Estimates, from a fitted model

# ML-estimated mean atomic volume [Å^3]; ML-estimated thermal conductivity [W/mK]
Al2PdCa2O6F2: 12.16 2.93
Br2C2H6OSe: 14.05 1.05
SbNCl8Se: 27.6 0.77
Ba2ClCoCuF7: 15.90 1.23
LaRh2Pb: 20.6 20.5
YbRh5 intermetallic: 16.11 35.9
CsBaFeO3 (cesium barium iron oxide): 20.0 1.55
GaN0.7P0.3: 13.76 26.1
BaNi9Ge4 (barium nickel germanide): 13.84 9.2
RbInSF8: 16.26 0.86
K2Cd(SnS3)2 (space group #9): 27.6 1.00
Ge12Os3I2O12: 17.95 2.13
PrMg0.6Pt1.4 intermetallic: 20.9 14.5
Ti5Si2Mo: 15.70 11.7
TbZn3 intermetallic: 18.64 21.3
Cs4BeTeCl10: 32.7 0.342